Provenance: each value below was estimated by a machine-learned model emulating the named method, and none was calculated or measured. Some random noise has been added.

The table lists the ML-predicted r2SCAN work of separation (relaxed, with the impurity staying on whichever surface gives the lower energy) for an overlayer of Rh(001) on MoN(10-11) (δ-MoN structure) with S at a coverage of 0.42 ML at the buried interface (remark: not checked against measurements) as about 1.4 J/m².
ML-predicted r2SCAN+rVV10 predicts the relaxed separation work (lower of the values for leaving the impurity on the film or on the substrate) for a film of Rh(111) on Sr-ended SrHfO3(101) (orthorhombic perovskite structure) with B at a dose of 1.3e15 cm^-2 at the interface (remark: this method failed a lab check: a work of adhesion's change between two substrates) to be 2.4 J/m2.
In the ML-predicted r2SCAN description of In(101) on zircon-type HfSiO4(101) with N at 2/3 monolayer coverage where the two meet (remark: not checked against measurements), the interfacial work of separation (both surfaces relaxed, impurity retained by the one that binds it more strongly) is 1.0 J/m².
The ML-predicted r2SCAN data give the relaxed separation work for an interface holding 7.0 atoms of O per square nanometre between Sb(0001) and MnP-type NiSi(111) (remark: not checked against measurements) as 0.4 J/m².
The value we adopt for the ML-predicted r2SCAN relaxed separation energy per unit area of TiAl(101) on BeAl2O4(101) (olivine structure) with N at 6.2 atoms per nm² between them (remark: not checked against measurements) is 1.59 J/m2.
In the case of an interface holding C at 6.6 atoms per nm² between AgMg(110) and CoSi2(111) (fluorite structure) (remark: not checked against measurements), the interfacial work of separation (both surfaces relaxed, impurity retained by the one that binds it more strongly) from ML-predicted r2SCAN is 0.7 J/m2.
